Crystal; Space group; Functional; Effective hole mass parallel to the ab plane [m_e]
Mg3(GaO3)(OH)3; P63/m; ML-r²SCAN; 5.4